We used a machine-learned model to estimate what the named method would give for every value below; these are not calculations or measurements. Some random noise has been added.

[ML-predicted r2SCAN] The relaxed separation work (lower of the values for leaving the impurity on the film or on the substrate) for NiAl (110) on TiO2-ended cubic perovskite-structured SrTiO$_3$ (001) with 13.2 Cl atoms per square nanometre where the two meet (remark: not checked against measurements) is 0.00 J/m².
Density functional theory with ML-predicted r2SCAN puts the work of separation (relaxed, with the impurity staying on whichever surface gives the lower energy) for Ir (111) in contact with β-YF3-structured YF$_3$ (111) across an interface containing Zr at a coverage of 1/3 ML (remark: not checked against measurements) at 1.04 J/m².
Q: What is the ML-predicted r²SCAN+rVV10 relaxed separation work for the interface between Ga (010) and fluorite-structured ThO$_2$ (110) containing an amount of N equivalent to 1/4 ML (remark: this method failed a lab check: a work of adhesion's change between two substrates)? A: 1.4 J/m².
Density functional theory with ML-predicted r2SCAN puts the relaxed separation energy per unit area for X1 oxyorthosilicate-structured La$_2$SiO$_5$ ($\bar{1}$01) covered first with 5.5 H atoms per square nanometre and then with Re (0001) (remark: not checked against measurements) at 0.54 J/m².
In the ML-predicted r2SCAN description of Pb (111)/Zr-ended 211 MAX-structured Zr$_2$SnC (0001) with Ti at 3/4 monolayer coverage between film and substrate (remark: not checked against measurements), the relaxed work of separation (cost per unit area of detaching the film, with the impurity on the more favourable face) is 2.7 J/m².
Result for the Bi (0001)/Fe2P-structured Pd$_2$Si (10$\bar{1}$1) interface with 2.3e14 S atoms per square centimetre (remark: this method has passed no lab check, and failed one on pairs that react), ML-predicted r²SCAN+rVV10 level, impurity-modified work of separation: 0.71 J/m².
Turning to Cr (110)/rock salt-structured TaC (110) with N at an areal density of 14.3 nm^-2 between film and substrate (remark: this method has passed no lab check, and failed one on pairs that react), the ML-predicted r²SCAN+rVV10 relaxed separation energy per unit area amounts to about 3.0 J/m².
Here the work of separation (relaxed separated slabs minus the joined interface, per unit area, with the impurity on its preferred side) for Rh (111) on rutile-structured IrO$_2$ (110) with 6.7e14 atoms/cm² of N trapped beneath the film (remark: this method has passed no lab check, and failed one on pairs that react) is given by ML-predicted r²SCAN+rVV10 as 1.6 J/m².
Property: relaxed separation work; system: the Cd (0001)/litharge-structured SnO (001) junction incorporating Mn at a coverage of 0.87 ML (remark: not checked against measurements); ML-predicted r2SCAN value: 1.1 J/m².
For Co (0001) in contact with Ga$_2$O$_3$ (100) (β-gallia type) across an interface containing F at a coverage of 0.20 ML (remark: this method failed a lab check: a work of adhesion's change between two substrates), the ML-predicted r²SCAN+rVV10 relaxed separation work (lower of the values for leaving the impurity on the film or on the substrate) is 0.6 J/m².
Going by ML-predicted r²SCAN+rVV10, the work of separation (relaxed separated slabs minus the joined interface, per unit area, with the impurity on its preferred side) for the Ag (111)/W5Si3-structured Mo$_5$Si$_3$ (101) junction incorporating S at a dose of 2.9e14 cm^-2 (remark: this method has passed no lab check, and failed one on pairs that react) should be 1.4 J/m².
If you need the relaxed adhesion energy (work per area to split the interface, minimized over which surface keeps the impurity) for the Cu (001)-on-HfO$_2$ ($\bar{1}$11) (baddeleyite type) interface carrying B at a dose of 9.2e14 cm^-2 (remark: not checked against measurements), ML-predicted r2SCAN gives 0.9 J/m².
ML-predicted r²SCAN+rVV10 | Au (001) in contact with caesium chloride-structured RuSi (110) across an interface containing S at a dose of 8.4e14 cm^-2 (remark: this method has passed no lab check, and failed one on pairs that react) | separation energy per unit area (after relaxation, impurity kept on the side that minimizes the energy) | about 1.0 J/m²
The predicted relaxed interfacial work of separation for TiO$_2$ (110) (rutile type) covered first with 2.6e14 atoms/cm² of F and then with Ga (010) (remark: this method failed a lab check: a work of adhesion's change between two substrates), using ML-predicted r²SCAN+rVV10, is about 1.3 J/m².
